At the ML-r2SCAN+rVV10 level, YAlO2S (P-1) shows a bulk modulus of 129 GPa.
At the ML-r²SCAN level, AlRh2Sn (Fm-3m) shows a bulk modulus of 190 GPa.